Surrogate-model predictions for possibly hypothetical materials (not simulated directly):

ML-r2SCAN gives LiNb$_4$Te$_8$ (R3m) a shear modulus μ of 21 GPa.